Machine-learning estimates, not calculations

## BeO in P63mc, vacancy-mediated Re diffusion, wurtzite, on Be's site, paired with a vacancy of Be, charge -1
ML-r2SCAN results
migration barrier: 2.57 eV

## Al2O3 in R-3c, interstitial Lu diffusion, corundum, charge +3
estimated r2SCAN results
migration barrier: 4.03 eV

## SiC in F-43m, Sn on the Si site paired with a Si vacancy carrying total charge 0, 3C
surrogate r2SCAN results
migration energy: 5.57 eV